Surrogate-model predictions

We ran estimated r2SCAN+rVV10 on the Fm-3m cobalt(111)/Fd-3m ZrMo2(100) interface and found that its ideal work of separation (W_sep) is 4.03 J/m2.

When the P6/mmm LaZn5(0001)/P63/mmc zinc(0001) interface is calculated with estimated r2SCAN+rVV10, the ideal work of separation (W_sep) is 1.97 J/m2.

When the Fm-3m silver(111)/Fm-3m zirconium dodecaboride (111) interface is calculated with estimated r2SCAN+rVV10, the ideal work of separation (W_sep) is 2.46 J/m2.

When the Fm-3m terbium nitride (100)/I4/mmm tin(IV) fluoride (001) interface is calculated with estimated r2SCAN+rVV10, the ideal work of separation (W_sep) is 1.3 J/m2.

We ran estimated r2SCAN+rVV10 on Pnma Ba3GeO(010) on R-3m BaTiF6(10-10) and found that its ideal work of separation (W_sep) is 0.9 J/m2.

We ran estimated r2SCAN+rVV10 on Fm-3m La(110) on P-4m2 Si3Ge(112) [diamond structure (110)] (remark: this method failed a lab check: work of separation) and found that its ideal work of separation (W_sep) is 3.12 J/m2.

When P63/mmc CrSb(10-10) on Fm-3m Fe3Si(110) is calculated with estimated r2SCAN+rVV10, the ideal work of separation (W_sep) is 2.84 J/m2.

When the Pm-3m TmTl(110)/Cmcm Hf3AlN(010) interface is calculated with estimated r2SCAN+rVV10, the ideal work of separation (W_sep) is 2.92 J/m2.

When I-42d CaGeN2(110) on I4/mmm Bi2O2Te(101) is calculated with estimated r2SCAN+rVV10, the ideal work of separation (W_sep) is 0.84 J/m2.

We ran estimated r2SCAN+rVV10 on the Cmcm Y3Ge4(001)/Fm-3m dirhodium phosphide (110) interface and found that its ideal work of separation (W_sep) is 2.83 J/m2.

When P4/mmm FeNi(001) on F-43m GaAs(100) is calculated with estimated r2SCAN+rVV10 (remark: this method failed a lab check: work of separation), the ideal work of separation (W_sep) is 2.47 J/m2.

We ran estimated r2SCAN+rVV10 on rhodium(111) deposited on orthorhombic perovskite-type sodium tantalate (001) (remark: this method failed a lab check: a work of adhesion's change between two substrates) and found that its separation work is 1.11 J/m2.